Machine-learning estimates, not calculations

Ta2AlC(0001) [P63/mmc] grown on Gd3GaO6(110) [Cmc21] | ML-r2SCAN+rVV10 (remark: this method failed a lab check: work of separation) | work of separation: 2.02 J/m²